Predictions of a model fitted to DFT.

compound, space group, case, theory, vacuum work function [eV]
ScGa2, I4/mmm, (105) surface, ML-DFT (r2SCAN), 3.99
FeCoIrGa, F-43m, (110) surface, ML-DFT (r2SCAN), 4.89